{"formula": "Na4P2O", "sg": "I4/mmm, No. 139", "xc": "ML-HSE06", "refraction index": 2.14}
{"formula": "Tl4GeTe4", "sg": "Cc, No. 9", "xc": "ML-HSEsol, of the electrons alone, at long wavelengths", "refraction index": 3.49}
{"formula": "Ag2MgP2S6", "sg": "C2/c, No. 15", "xc": "ML-HSE06", "refraction index": 2.32}
{"formula": "LaV(PO4)2", "sg": "C2, No. 5", "xc": "ML-r2SCAN+U and HSE06", "refraction index": 1.78}
{"formula": "KPaTlBr6", "sg": "P21/c, No. 14", "xc": "ML-HSE06", "refraction index": 1.78}
{"formula": "Sr2MgWO6", "sg": "P21/c, No. 14", "xc": "ML-HSE06", "refraction index": 1.96}
{"formula": "C20H20N2O8Zn", "sg": "P-1, No. 2", "xc": "ML-HSE06", "refraction index": 1.71}
{"formula": "W6MoSe6S8", "sg": "R3", "xc": "ML-r2SCAN and r2SCAN+rVV10", "refraction index": 3.36}